Properties predicted by machine learning (not calculations):

We ran ML-r2SCAN meta-GGA on a largely disordered PbTa/amorphous HfSiO4 gate stack, with 4.5 O/nm² at the interface (remark: a learned potential made the glass; this method failed a lab check) and found that its effective work function is 4.50 eV. When a Hf3Ta/amorphous Al2O3 gate stack, with 2 O/nm² at the interface is calculated with ML-r2SCAN meta-GGA (remark: a learned potential made the glass; this method failed a lab check), the effective work function is 3.70 eV. When a Cd/amorphous ZrO2 gate stack, with 7 O/nm² at the interface is calculated with ML-r2SCAN meta-GGA (remark: a learned potential made the glass; this method failed a lab check), the effective work function is 4.90 eV. We ran ML-r2SCAN meta-GGA on a crystalline Nb3ZrN4/amorphous ZrO2 gate stack (remark: a learned potential made the glass; this method failed a lab check) and found that its effective work function is 3.58 eV. We ran ML-r2SCAN meta-GGA on a Pt3Ag/amorphous ZrO2 gate stack (remark: a learned potential made the glass; this method failed a lab check) and found that its effective work function is 4.76 eV. When largely disordered RhTl on amorphous ZrO2 is calculated with ML-r2SCAN meta-GGA (remark: a learned potential made the glass; this method failed a lab check), the effective work function is 4.26 eV. When a crystalline Ta3Mo/amorphous HfO2 gate stack, with 4.5 O/nm² at the interface is calculated with ML-r2SCAN meta-GGA (remark: a learned potential made the glass; this method failed a lab check), the effective work function is 3.90 eV. We ran ML-r2SCAN meta-GGA on Au3Sr on amorphous Al2O3 with 7 O/nm² between them (remark: a learned potential made the glass; this method failed a lab check) and found that its effective work function is 4.89 eV. When a largely disordered Zr3Tc/amorphous Al2O3 gate stack is calculated with ML-r2SCAN meta-GGA (remark: a learned potential made the glass; this method failed a lab check), the effective work function is 3.58 eV. We ran ML-r2SCAN meta-GGA on crystalline Cu on amorphous ZrO2 with 4.5 O/nm² between them (remark: a learned potential made the glass; this method failed a lab check) and found that its effective work function is 5.38 eV. When a Sr3Au/amorphous ZrO2 gate stack is calculated with ML-r2SCAN meta-GGA (remark: a learned potential made the glass; this method failed a lab check), the effective work function is 3.54 eV. When a Ti3W/amorphous ZrO2 gate stack is calculated with ML-r2SCAN meta-GGA (remark: a learned potential made the glass; this method failed a lab check), the effective work function is 3.76 eV. When TaRh on amorphous HfO2 is calculated with ML-r2SCAN meta-GGA (remark: a learned potential made the glass; this method failed a lab check), the effective work function is 3.95 eV. We ran ML-r2SCAN meta-GGA on SrHf on amorphous HfO2 (remark: a learned potential made the glass; this method failed a lab check) and found that its effective work function is 3.26 eV. We ran ML-r2SCAN meta-GGA on an Y3Co/amorphous Al2O3 gate stack, with 7 O/nm² at the interface (remark: a learned potential made the glass; this method failed a lab check) and found that its effective work function is 3.14 eV. We ran ML-r2SCAN meta-GGA on Ni3W on amorphous ZrO2 (remark: a learned potential made the glass; this method failed a lab check) and found that its effective work function is 4.30 eV. We ran ML-r2SCAN meta-GGA on a Ga/amorphous HfSiO4 gate stack (remark: a learned potential made the glass; this method failed a lab check) and found that its effective work function is 4.26 eV. When a largely disordered Zr3Tc/amorphous HfO2 gate stack is calculated with ML-r2SCAN meta-GGA (remark: a learned potential made the glass; this method failed a lab check), the effective work function is 3.54 eV. We ran ML-r2SCAN meta-GGA on crystalline Mo3ZrN4 on amorphous Al2O3 with 2 O/nm² between them (remark: a learned potential made the glass; this method failed a lab check) and found that its effective work function is 4.28 eV. When a Bi3Au/amorphous SiO2 gate stack is calculated with ML-r2SCAN meta-GGA (remark: a learned potential made the glass; this method failed a lab check), the effective work function is 4.03 eV. When an Au3Ta/amorphous ZrO2 gate stack, with 2 O/nm² at the interface is calculated with ML-r2SCAN meta-GGA (remark: a learned potential made the glass; this method failed a lab check), the effective work function is 4.55 eV. We ran ML-r2SCAN meta-GGA on a VW/amorphous SiO2 gate stack (remark: a learned potential made the glass; this method failed a lab check) and found that its effective work function is 4.03 eV. We ran ML-r2SCAN meta-GGA on a crystalline Rh/amorphous Al2O3 gate stack, with 2 O/nm² at the interface (remark: a learned potential made the glass; this method failed a lab check) and found that its effective work function is 5.45 eV. When a Hf3Si/amorphous Al2O3 gate stack, with 7 O/nm² at the interface is calculated with ML-r2SCAN meta-GGA (remark: a learned potential made the glass; this method failed a lab check), the effective work function is 3.61 eV.